Machine-learning estimates, not calculations

ML-predicted r2SCAN predicts that the interstitial Al atom carrying total charge -1 in Si [Fd-3m] (diamond-cubic) has an energy barrier for diffusion (excluding formation) of 1.03 eV.